These calculated values have been blurred a little, so none is exact.

With approximate HSE06, the metastable (5+/4+) thermodynamic transition level above the valence band edge for a F-on-O substitution paired with a N-on-O substitution in zircon-type ZrSiO₄ (remark: F_O–N_O(+5) may not be converged; the host may rearrange around F_O–N_O(+5)) is about 1.17 eV.
The predicted barrier height for electrons going from InSb to Hg₀.₁₂₅Cd₀.₂₅Mg₀.₆₂₅Te for the indium antimonide–Hg₀.₁₂₅Cd₀.₂₅Mg₀.₆₂₅Te heterointerface (substrate: InSb(110)) (remark: this method failed a lab check: barrier for electrons), using approximate HSE06 with spin–orbit coupling, is about 0.8 eV.
At the approximate HSE06 level, the E_bind for neutral defects (energy released on pairing) for a C-on-O substitution paired with a Zn-on-Ga substitution in β-Ga₂O₃ is 1.80 eV.
If you need the (2+/1+) thermodynamic transition level below the conduction band edge for a Fe-on-Ga substitution paired with a Ga self-interstitial in wurtzite GaN (No. 186) (remark: Fe_Ga–Ga_i(+2) has rearranged away from the named sites; Fe_Ga–Ga_i(+1) has rearranged away from the named sites), approximate HSE06 gives 1.45 eV.
In the case of an In-on-Hf substitution paired with a S-on-O substitution in monoclinic HfO₂ (remark: a level of In_Hf–S_O may be missing), the (1+/1−) thermodynamic transition level above the valence band edge from approximate r²SCAN is about 1.40 eV.
When migration of the Ga_{Au}–Va_{Au} pair in fcc Au is treated with approximate r²SCAN, the Arrhenius activation energy for diffusion is about 0.48 eV.
Q: What is the approximate r²SCAN E_bind for As_{B}⁰ + As_{B}⁰ → (As_{B}-As_{B})⁰ (energy released on pairing) for antisite As on the B sublattice paired with antisite As on the B sublattice in cubic BAs (No. 216)? A: 0.4 eV.
For a system consisting of the junction between the In₀.₂₅Ga₀.₇₅N layer and the underlying (0001)-oriented GaN, the approximate HSE06 barrier height for holes going from In₀.₂₅Ga₀.₇₅N to GaN is about 0.1 eV.
